ML estimates for known or invented materials (not first-principles results).

## Nd3S4 in I-43d
ML-r2SCAN, quasi-harmonic to first order results
average linear CTE at room temperature (r2SCAN): 20.0 ×10⁻⁶ K⁻¹

## Mg3 Ni4 in R-3, rhombohedral
ML-r2SCAN, quasi-harmonic to first order results
average linear CTE at room temperature (r2SCAN): 14.5 ×10⁻⁶ K⁻¹

## Cd1 Mg3 O4 in Cm, monoclinic
ML-r²SCAN results
average linear thermal expansivity at room temperature: 4.5 ×10⁻⁶ K⁻¹

## Au3 Ge1 in P-3m1, trigonal
ML-r2SCAN, quasi-harmonic to first order results
average linear CTE at room temperature (r2SCAN): 21.2 ×10⁻⁶ K⁻¹

## Ba1 Ir1 Ni2 Sn2 in I4/mmm, tetragonal
ML-r²SCAN results
average linear thermal expansivity at room temperature: 12.7 ×10⁻⁶ K⁻¹

## Cu1 Ge1 O4 Sr1 in C2/m, monoclinic
ML-r²SCAN results
average linear thermal expansivity at room temperature: 8.5 ×10⁻⁶ K⁻¹

## As2 Se10 Zn7 in F-43m, cubic
ML-r2SCAN, quasi-harmonic to first order results
average linear CTE at room temperature (r2SCAN): 8.9 ×10⁻⁶ K⁻¹

## Co3 V5 in Im-3m, cubic
ML-r2SCAN, quasi-harmonic to first order results
average linear CTE at room temperature (r2SCAN): 7.4 ×10⁻⁶ K⁻¹

## Mn1 Te2 Ti6 in P-62m, hexagonal
ML-r²SCAN results
average linear thermal expansivity at room temperature: 11.4 ×10⁻⁶ K⁻¹

## Hf8GeSi7 in P-1
ML-r2SCAN, quasi-harmonic to first order results
average linear CTE at room temperature (r2SCAN): 7.6 ×10⁻⁶ K⁻¹

## Co1 V1 in Pm-3m, cubic
ML-r²SCAN results
average linear thermal expansivity at room temperature: 7.0 ×10⁻⁶ K⁻¹

## Ni1 O4 Rh6 in P6/mmm, hexagonal
ML-r2SCAN, quasi-harmonic to first order results
average linear CTE at room temperature (r2SCAN): 8.2 ×10⁻⁶ K⁻¹

## Sc4Ni3In in R-3m
ML-r2SCAN, quasi-harmonic to first order results
average linear CTE at room temperature (r2SCAN): 13.9 ×10⁻⁶ K⁻¹

## LaY3Al2Sn16 in P4/mmm
ML-r2SCAN, quasi-harmonic to first order results
average linear CTE at room temperature (r2SCAN): 19.1 ×10⁻⁶ K⁻¹

## Mg1 N5 Zr4 in I4/m, tetragonal
ML-r2SCAN, quasi-harmonic to first order results
average linear CTE at room temperature (r2SCAN): 7.1 ×10⁻⁶ K⁻¹

## Ag18 As1 B2 Mg4 Pd1 in C2, monoclinic
ML-r²SCAN results
average linear thermal expansivity at room temperature: 18.9 ×10⁻⁶ K⁻¹

## Mg6In5 in Cmmm
ML-r2SCAN, quasi-harmonic to first order results
average linear CTE at room temperature (r2SCAN): 22.1 ×10⁻⁶ K⁻¹

## Cr1 O3 Sr1 in Pm-3m, cubic
ML-r2SCAN, quasi-harmonic to first order results
average linear CTE at room temperature (r2SCAN): 11.2 ×10⁻⁶ K⁻¹

## Hf1 Mn1 Te3 in C2/m, monoclinic
ML-r2SCAN+rVV10 results
average linear thermal expansivity at room temperature: 13.1 ×10⁻⁶ K⁻¹

## Ba1 Ge3 Mn1 in P6_3/mmc, hexagonal
ML-r²SCAN results
average linear thermal expansivity at room temperature: 18.8 ×10⁻⁶ K⁻¹

## Bi3 In3 La2 S8 Se8 in Cm, monoclinic
ML-r2SCAN, quasi-harmonic to first order results
average linear CTE at room temperature (r2SCAN): 11.3 ×10⁻⁶ K⁻¹

## Hf2CoIr in P4/mmm
ML-r2SCAN, quasi-harmonic to first order results
average linear CTE at room temperature (r2SCAN): 7.4 ×10⁻⁶ K⁻¹

## C1 O4 Zr3 in P2_1/m, monoclinic
ML-r2SCAN+U results
average linear thermal expansivity at room temperature: 7.2 ×10⁻⁶ K⁻¹

## V2AgAuO4 in F-43c
ML-r2SCAN, quasi-harmonic to first order results
average linear CTE at room temperature (r2SCAN): 6.9 ×10⁻⁶ K⁻¹

## Cu1 Ga2 Zr2 in C2/m, monoclinic
ML-r2SCAN, quasi-harmonic to first order results
average linear CTE at room temperature (r2SCAN): 9.7 ×10⁻⁶ K⁻¹

## Ge1 In4 Sb4 in I4/m, tetragonal
ML-r2SCAN+rVV10, quasi-harmonic to first order results
average linear CTE at room temperature (r2SCAN): 15.3 ×10⁻⁶ K⁻¹

## As1 C4 La1 O1 Sc1 in Imm2, orthorhombic
ML-r2SCAN, quasi-harmonic to first order results
average linear CTE at room temperature (r2SCAN): 7.0 ×10⁻⁶ K⁻¹

## Au8 Pd1 Sn2 in Immm, orthorhombic
ML-r2SCAN, quasi-harmonic to first order results
average linear CTE at room temperature (r2SCAN): 18.2 ×10⁻⁶ K⁻¹

## Ge1 Ni1 Y1 in Pnma, orthorhombic
ML-r2SCAN, quasi-harmonic to first order results
average linear CTE at room temperature (r2SCAN): 12.2 ×10⁻⁶ K⁻¹

## Bi1 Nb1 O4 in C2/c, monoclinic
ML-r²SCAN results
average linear thermal expansivity at room temperature: 10.5 ×10⁻⁶ K⁻¹

## LiTaCl2 in P63/mmc
ML-r²SCAN results
average linear thermal expansivity at room temperature: 24.7 ×10⁻⁶ K⁻¹

## Sb1 Sc1 in Fm-3m, cubic
ML-r2SCAN, quasi-harmonic to first order results
average linear CTE at room temperature (r2SCAN): 10.9 ×10⁻⁶ K⁻¹